Formula & Space group & Theory & abs(d$_h$) [pC/N] \\
\hline
YTiOF$_5$ & #107 & ML-r²SCAN & 1.74 \\
CuInSiS$_4$ & #82 & ML-r2SCAN+rVV10 and r2SCAN & 0.00 \\
Mg$_2$Sn$_5$N$_8$ & #9 & ML-r²SCAN & 0.77 \\
Zn$_4$P$_6$N$_{12}$S & #81 & ML-r²SCAN & 0.00 \\
PSeS5 & P1 & ML-r2SCAN+rVV10 and r2SCAN & 9.07 \\
BaWO$_3$ & #20 & ML-r2SCAN+U and PBEsol+U & 0.05 \\
CaAs$_2$ & #7 & ML-r2SCAN+rVV10 and r2SCAN & 1.94 \\
ordered Mg$_{0.25}$Cd$_{0.25}$Zn$_{0.5}$O & #121 & ML-r2SCAN+rVV10 and r2SCAN & 0.03 \\
Cs$_2$P$_5$O$_{13}$ & #220 & ML-r2SCAN+U and HSE06 & 0.39 \\
RbNiIO$_6$ & #149 & ML-r²SCAN & 0.00 \\
GaS$_2$ & #1 & ML-r2SCAN+rVV10 and r2SCAN & 13.85 \\
Li4Zr2SeSO12 & P63mc & ML-r²SCAN & 2.60 \\
PdSi$_3$P$_2$ & #1 & ML-r²SCAN & 1.27 \\
In$_4$Sn$_3$O$_{12}$ & #1 & ML-r²SCAN & 2.05 \\
Zn$_2$La$_2$O$_5$ & #160 & ML-r²SCAN & 0.91 \\
RaAs & P-62m & ML-r2SCAN+rVV10 and r2SCAN & 0.10 \\